{"formula": "amorphous SiO2/HfO2 with an oxide layer of 50% Tm and 50% Y", "xc": "ML-r2SCAN meta-GGA", "remark": "a learned potential made the glass; this method failed a lab check; the HfO2 is largely crystalline", "V_th shift [V]": -0.318}
{"formula": "MgP2", "sg": "Pna21, no. 33", "xc": "ML-HSEsol", "static dielectric constant ε_0": 8.1}
{"formula": "YNiBiO", "sg": "P4/nmm, no. 129", "xc": "ML-r2SCAN meta-GGA", "estimated VBM–CBM gap [eV]": 0.00}
{"formula": "Pd3SnO6", "sg": "Cmmm, no. 65", "xc": "ML-r2SCAN meta-GGA", "remark": "without LO-TO splitting", "ω_max(Γ) [cm^-1]": 674}
{"formula": "Li3NbO4", "sg": "C2/c", "xc": "ML-r2SCAN meta-GGA", "Tr(κ_L)/3 of the isotopically pure material at 300 K (BTE, r2SCAN functional) [W/m·K]": 3.06}
{"formula": "monolayer PtSe2 on Al(111)", "xc": "ML-r²SCAN+rVV10", "unrelaxed interfacial cleavage energy [J m⁻²]": 0.68}
{"formula": "Sc3In3Se2O6", "sg": "P1", "xc": "ML-r2SCAN meta-GGA", "E_f [eV per atom]": -2.47}
{"formula": "Na6Sc3In3Ru2S16", "sg": "I-42m", "xc": "ML-r2SCAN meta-GGA", "ε_elec from r2SCAN": 7.23}